Rough figures, taken from calculations and perturbed at random.

The predicted segregation energy (from the interior of Ge) for Cu in an interfacial interstitial site of the Ge-on-Si(001) heterostructure (1.69×10¹⁴/cm²) (remark: another sort of site lies lower), using approximate r²SCAN, is -0.56 eV.
Within approximate r2SCAN+rVV10 with HSE06 band edges, the conduction offset (film less substrate) for tetragonal K₂MgH₄(001)/tetragonal SnF₄(001) comes to 4.06 eV.
With the approximate HSE06 functional, the segregation energy (from the interior of Ge) for substitutional Tl on Ge or Si sites at the Ge/Si₀.₂₅Ge₀.₇₅(001) interface (1.59×10¹⁴/cm²) (remark: the alloy is an ordered stand-in) works out to about 0.03 eV.
Our approximate r2SCAN+rVV10 with HSE06 band edges estimate of the hole barrier from the lower sheet into the upper for 1L-WSTe/1L-PtSSe (remark: this method failed a lab check: barrier for holes) is -0.6 eV.
The approximate r²SCAN value of the migration barrier (along [0 0 1]) for Kᵢ diffusion in α-quartz silicon(IV) oxide (charge state +1) is 0.1 eV.
For cubic C(100)/TiO₂(112) (I4₁/amd), approximate r2SCAN+rVV10 with HSE06 band edges gives the conduction offset (film less substrate) as 3.7 eV.
In this work, the transition level above valence band (0/-1) for a complex of Y on the Hf site and a missing O atom in monoclinic hafnium(IV) oxide (P2₁/c) at the approximate r²SCAN level is 4.21 eV.
At the approximate HSE06+SOC level, the shift of the electron barrier for Si₀.₅Ge₀.₅ contacted by amorphous Ti₀.₅₀(Si,Ge)0.50 (sample 6) with Sb in place of Ge at site 3 of plane 4 (neighboring atoms: 1 Ge, 3 Si) is -0.7 eV.
For V_Zn-mediated Ti_Zn diffusion in zinc blende ZnS (charge state 0), the approximate r²SCAN top of the highest hop in which the guest moves is 1.56 eV.
Evaluating the unrelaxed work of separation for the a-SiO₂–Co₃Pt interface (remark: a learned potential made the glass) with approximate r²SCAN gives 0.6 J/m².
The value we adopt for the approximate r2SCAN+rVV10 with HSE06 band edges valence offset (film less substrate) of orthorhombic ZnSb(010)/monoclinic BiSe₂(100) is 0.54 eV.
This section concerns a complex of Be on the Ga site and S on the N site in wurtzite gallium mononitride, whose lowest energy found relative to the nearest pair (charge 0, 3.73 Å apart) in approximate r²SCAN is 0.82 eV.
Here the energy relative to the main interface site (in place of Si, in the sixth atomic layer of Si0.25Ge0.75) for substitutional Se on Ge or Si sites at the Ge/Si₀.₂₅Ge₀.₇₅(001) interface (1.59×10¹⁴/cm²) (remark: the alloy is an ordered stand-in) is given by approximate r²SCAN as 0.07 eV.
The approximate r²SCAN number for the segregation energy (from the interior of InP) of a substitutional Fe impurity (Al or In site) at the In₀.₅Al₀.₅As/InP(001) interface (1.43×10¹⁴/cm²) is 0.01 eV.
For Sc on Ce's site next to a vacancy of O in ceria (CeO2) (Fm-3m), the binding energy (positive if they attract) (Sc_Ce(0) + v_O(+2) → Sc_Ce–v_O(+2)) expected from approximate r²SCAN is 0.82 eV.
We report the approximate dielectric-dependent hybrid+SOC electron barrier from the first layer into the second for the β-(Al₀.₇₅In₀.₂₅)₂O₃/β-Al₁.₂₅In₀.₅Ga₀.₂₅O₃ heterojunction, pseudomorphic on β-Ga₂O₃(001) as about -0.36 eV.
